Machine-learning estimates.

1. Ba<sub>3</sub>Te<sub>2</sub>Se [P6<sub>3</sub>/mmc]: ML-r²SCAN+rVV10 formation enthalpy -2.19 eV atom⁻¹
2. CdPb/HfO<sub>2</sub> interface, with 4.5 O/nm² at the interface: ML-DFT-r2SCAN (remark: a learned potential made the glass) work of separation W<sub>sep</sub> without relaxation 2.58 J m⁻²
3. Y<sub>2</sub>Sc<sub>5</sub>TlO<sub>12</sub> [Pm]: ML-r²SCANh electronic dielectric constant 4.36
4. Ti<sub>5</sub>AlSb<sub>2</sub> [I-4m2], (100) surface plane: ML-DFT-r2SCAN E<sub>vac</sub> − E<sub>F</sub> 4.02 eV
5. I4/mcm W5Si3(101) on Pca21 HfO2(210): ML-r²SCAN+rVV10 with HSE06 band edges (remark: this method failed a lab check) Schottky barrier height for electrons 2.04 eV
6. Ba<sub>4</sub>MgSi<sub>2</sub>N<sub>6</sub> [Fddd], Ti<sub>N</sub> defect: ML-r²SCAN with HSE06 band edges (remark: further charges may be stable) (+1/0) charge transition level above the VBM 1.41 eV
7. Bi<sub>3</sub>TeS<sub>2</sub> [P-3m1]: ML-DFT-HSE06 predicted bandgap energy 0.00 eV
8. Mn<sub>4</sub>FeCu<sub>3</sub>O<sub>8</sub> [P6<sub>3</sub>/mmc]: ML-HSE06, on the structure from r²SCAN+U electronic dielectric constant 5.41
9. Li<sub>4</sub>CaBe<sub>2</sub>Si<sub>2</sub>N<sub>6</sub> [C2/m]: ML-DFT-HSE06 predicted bandgap energy 4.61 eV
10. Im-3m Na(110) on F-43m CdS(110): ML-r²SCAN+rVV10 (remark: this method failed a lab check) ideal work of separation 1.02 J m⁻²
11. Sc<sub>2</sub>ZrOs<sub>2</sub>Cd [P-3m1], (10-12) surface plane: ML-DFT-r2SCAN E<sub>vac</sub> − E<sub>F</sub> 3.85 eV
12. In0.375Ga0.625As/AlAs0.625Sb0.375 on InP(001): ML-HSE06 with spin–orbit coupling (remark: this method failed a lab check) valence band lineup (In<sub>0.375</sub>Ga<sub>0.625</sub>As measured from AlAs<sub>0.625</sub>Sb<sub>0.375</sub>) 0.14 eV
13. Ti6Ir17Ge4Si3 [Fmm2]: ML-DFT-r2SCAN shear modulus 116 GPa
14. MgAlC<sub>2</sub>S<sub>6</sub> [P1], (101) surface plane: ML-DFT-r2SCAN IP 6.00 eV
15. SrSn<sub>2</sub>Se<sub>3</sub> [Pcca], Vac<sub>Sn</sub><sup>×</sup> defect, Sn-rich: ML-r²SCAN+rVV10 defect formation energy 1.64 eV
16. Ga<sub>0.6875</sub>Al<sub>0.3125</sub>As/Zn<sub>0.6875</sub>Cd<sub>0.3125</sub>S<sub>0.4375</sub>Se<sub>0.5625</sub> grown on Si<sub>0.5</sub>Ge<sub>0.5</sub>(110): ML-HSE06 with spin–orbit coupling (remark: this method failed a lab check) conduction band lineup (Zn<sub>0.6875</sub>Cd<sub>0.3125</sub>S<sub>0.4375</sub>Se<sub>0.5625</sub> measured from Al<sub>0.3125</sub>Ga<sub>0.6875</sub>As) -0.49 eV